# Machine-learning estimates for known or invented materials (not first-principles results)

ML-r2SCAN run on SrPd(BO3)2 (space group R-3) finished: vibrational Helmholtz free energy at 50 K = 97 meV atom⁻¹
ML-r2SCAN run on TaPd4Sr3 (space group C2/m) finished: longitudinal sound velocity = 3.6 km/s
ML-r2SCAN and r2SCAN+rVV10 run on Ba3P2Te6 (space group R-3c, no. 167) finished: lattice contribution to the static dielectric constant = 5
ML-r2SCAN run on Pd-Zr-Rh-Pt compound PdZrRhPt (space group F-43m, no. 216) finished: reflectance at a wavelength of 450 nm = 55 %